Rough figures, taken from calculations and perturbed at random.

For a vacancy–vacancy defect pair (V_{La}–V_{O}) in rhombohedral perovskite lanthanum aluminum oxide, we find the approximate PBE0 association energy for (V_{La}–V_{O})^{••} from V_{La}^{×} + V_{O}^{••} (positive if bound) to be 0.28 eV.
Property: association energy for (N_{O}–H_{i})^{×} from N_{O}′ + H_{i}^{•} (positive if bound); system: N on O's site next to interstitial H in bixbyite In2O3 (Ia-3); approximate PBE0 value: about 1.44 eV.
Turning to Li on Ga's site next to Zn on Ga's site in β-Ga2O3 (C2/m) (remark: the host may rearrange around Li_Ga–Zn_Ga(+1)), the approximate PBE0 association energy for (Li_{Ga}–Zn_{Ga})^{•} from Li_{Ga}^{•} + Zn_{Ga}^{×} (positive if bound) amounts to 0.75 eV.
The entry for Ti on Si's site next to interstitial O in 4H-SiC (P63mc) records the approximate DFT (r2SCAN) association energy for (Ti_{Si}–O_{i})^{×} from Ti_{Si}^{×} + O_{i}^{×} (positive if bound) as about 1.45 eV.
If you need the association energy for (Lu_{Hf}–Si_{Hf})′′ from Lu_{Hf}′ + Si_{Hf}′ (positive if bound) for a Lu–Si defect pair (Lu_{Hf}–Si_{Hf}) in baddeleyite-type hafnium dioxide (remark: some electrons of Lu_Hf–Si_Hf(-2) may be the host's own), approximate PBE0 gives 0.55 eV.
With exchange and correlation described by approximate hybrid DFT (HSE06), the association energy for Fermi energy at mid-gap (positive if bound) for Ca on Al's site next to interstitial H in wurtzite AlN (P63mc) is about 1.4 eV.
With the approximate hybrid DFT (HSE06) functional, the association energy for Fermi energy at the conduction band edge (positive if bound) for O on P's site next to a vacancy of Ga in zinc-blende GaP (F-43m) (remark: v_Ga can rearrange into a lower defect) works out to about 0.83 eV.
Approximate DFT (r2SCAN) | Ta on Hf's site next to interstitial H in monoclinic HfO2 (P21/c) | association energy for (Ta_{Hf}–H_{i})^{••} from Ta_{Hf}^{•} + H_{i}^{•} (positive if bound) | about -0.32 eV
With exchange and correlation described by approximate PBE0, the association energy for (Ga_{Mg}–V_{Mg})^{×} from Ga_{Mg}^{•} + V_{Mg}′ (positive if bound) for a Ga–vacancy defect pair (Ga_{Mg}–V_{Mg}) in rocksalt magnesia is about 0.6 eV.
The association energy for Fermi level at the host's own trapped hole's level (positive if bound) obtained with approximate hybrid DFT (HSE06) for a F–vacancy defect pair (F_{O}–V_{O}) in bixbyite indium sesquioxide (#206) is about -0.7 eV.
Turning to F on O's site next to Ga on Hf's site in HfZrO4 (Pc, an ordered alloy), the approximate hybrid DFT (HSE06) association energy for Fermi energy at mid-gap (positive if bound) amounts to 0.71 eV.
